Estimates for ideal, clean interfaces

Calculations on a film of orthorhombic TiSi(001) on cubic YMg(110) with ML-r²SCAN+rVV10 yield an ideal work of separation of 2.31 J m-2. With ML-r²SCAN+rVV10, we obtain for a film of hexagonal TaB2(0001) on hexagonal PtSb(10-10) an ideal work of separation of 3.26 J m-2. With ML-r²SCAN+rVV10, we obtain for a film of α-V3S(101) on tetragonal MgF2(110) (remark: this method failed a lab check: work of separation) an ideal work of separation of 0.85 J m-2. Calculations on Fm-3m Pb(100) on P6222 NbSi2(10-10) with ML-r²SCAN+rVV10 yield an ideal work of separation of 1.73 J m-2. Calculations on a film of TiSi2(010) (Cmcm) on cubic ZrRu(110) with ML-r²SCAN+rVV10 yield an ideal work of separation of 3.87 J m-2. With ML-r²SCAN+rVV10, we obtain for a film of D022 NbGa3(101) on trigonal SrSb2O6(10-11) (remark: this method failed a lab check: work of separation) an ideal work of separation of 2.17 J m-2. Calculations on a film of hexagonal AlB2(0001) on 6H SiC(10-10) with ML-r²SCAN+rVV10 (remark: this method failed a lab check: work of separation) yield an ideal work of separation of 3.6 J m-2. Calculations on a film of β-PbF2(110) on cubic Rb2SnCl6(110) with ML-r²SCAN+rVV10 yield an ideal work of separation of 0.2 J m-2. Calculations on a film of hexagonal SrCuAs(0001) on PuBr3-type DyCl3(001) with ML-r²SCAN+rVV10 yield an ideal work of separation of 0.73 J m-2. Calculations on a film of cubic Ir3Ge7(110) on hexagonal MgB2(10-11) with ML-r²SCAN+rVV10 yield an ideal work of separation of 2.14 J m-2. With ML-r²SCAN+rVV10, we obtain for a film of cubic TmAu(110) on SiO2(110) (I-42d) (remark: this method failed a lab check: work of separation) an ideal work of separation of 2.43 J m-2. With ML-r²SCAN+rVV10, we obtain for a film of tetragonal Sn(101) on InSe(0001) (P6_3/mmc) (remark: this method failed a lab check: work of separation) an ideal work of separation of 0.32 J m-2. Calculations on a film of orthorhombic Zr3AlN(001) on hexagonal Zr(0001) with ML-r²SCAN+rVV10 yield an ideal work of separation of 3.61 J m-2. With ML-r²SCAN+rVV10, we obtain for a film of hexagonal Mg(0001) on rhombohedral MnTiO3(01-12) (remark: this method failed a lab check: work of separation) an ideal work of separation of 1.22 J m-2. Calculations on a film of tetragonal ZrH2(112) on cubic TaC(100) with ML-r²SCAN+rVV10 yield an ideal work of separation of 2.15 J m-2. With ML-r²SCAN+rVV10, we obtain for a film of orthorhombic RuB2(001) on orthorhombic InBr(010) (remark: this method failed a lab check: work of separation) an ideal work of separation of 1.52 J m-2.